| Compound | Space group | Case | Theory | Remark | Result |
|---|---|---|---|---|---|
| monoclinic Cd2ZnS3 | Cc | - | ML-r²SCAN+rVV10 | without LO-TO splitting | maximum zone-center phonon frequency (no LO-TO splitting) 314 cm⁻¹ |
| glassy strontium gallium oxide (Ga/(Sr+Ga) = 0.06) | - | - | ML-r²SCAN with HSE06's shift | a learned potential made the glass; this method failed a lab check | predicted Tauc band gap 3.6 eV |
| tetragonal CsAl2TaS6 | I41/a | - | ML-HSE | - | ε∞ 4.3 |
| face-centered cubic platinum | - | single germanium impurity atom | ML-r²SCAN | - | enthalpy of dissolution of the solute from its elemental form -0.7 eV |
| Si-terminated La2SiO5(010) (X1 oxyorthosilicate type)–Pt3Sn(111) interface | - | - | ML-r²SCAN+rVV10 with HSE06 band edges | - | barrier height ΦBn 2.9 eV |
| tetragonal Mg2VO4 | I-42d | - | ML-r²SCAN+U | without LO-TO splitting | maximum zone-center phonon frequency (no LO-TO splitting) 798 cm⁻¹ |
| CdBeS2 | Pmc21 | S migration by the interstitial mechanism, path: the easiest | ML-r²SCAN on a learned potential's paths | - | migration barrier Em 0.5 eV |
| amorphous SiO2/HfO2 with a mixed-oxide dipole layer (75% Sc, 25% Mo) | - | - | ML-r²SCAN | a learned potential made the glass; this method failed a lab check; the HfO2 is largely crystalline | shift in threshold voltage -0.15 V |